1. MgGe₂S₆ (Fdd2): ML-r²SCAN vibrational free energy (600 K) -121 meV/atom
2. EuZnPO (C2/m): ML-r²SCAN vibrational free energy (600 K) -124 meV/atom
3. Sb₁₀Se₁₀S₃O (C2/m): ML-r2SCAN+rVV10 vibrational free energy (600 K) -201 meV/atom
4. K2HgTeSO6 (I-4): ML-r²SCAN vibrational free energy (600 K) -103 meV/atom
5. Mg3GaH2 (Fd-3m): ML-r²SCAN vibrational free energy (600 K) -38 meV/atom
6. K₂MgH₄ (Pnma): ML-r²SCAN vibrational free energy (600 K) -33 meV/atom
7. arsenopyrite-type FeSbS: ML-r²SCAN vibrational free energy (600 K) -92 meV/atom
8. PdSbAs₂ (I-42d): ML-r2SCAN+rVV10 vibrational free energy (600 K) -193 meV/atom
9. PaInSiNiAs₅ (P2): ML-r2SCAN+rVV10 vibrational free energy (600 K) -162 meV/atom
10. Ag₂MnF₆ (P4₂/mnm): ML-r2SCAN+U vibrational free energy (600 K) -126 meV/atom
11. Zn₃La₂(CO₃)₅F₂ (C2/m): ML-r²SCAN vibrational free energy (600 K) -9 meV/atom
12. CaCr₂HfO₆ (R3): ML-r2SCAN+U vibrational free energy (600 K) -30 meV/atom
13. Be₁₀Si₃Sn₅Ge₂As₂₀ (I-4): ML-r²SCAN vibrational free energy (600 K) -102 meV/atom
14. LiNpO₂(CO₃) (Pmn2₁): ML-r²SCAN vibrational free energy (600 K) -23 meV/atom
15. MnCo₃ (P4/mmm): ML-r²SCAN vibrational free energy (600 K) -110 meV/atom
16. TiNi₃O₃F₅ (C2/c): ML-r²SCAN vibrational free energy (600 K) -57 meV/atom